Surrogate-model predictions

A single P atom replacing Ga as a nearest neighbour of Y substituting for Ga in wurtzite GaN was studied in estimated HSE06, where its energy gain upon P_Ga(+2) + Y_Ga(0) → P_Ga–Y_Ga(+2) equals 0.29 eV.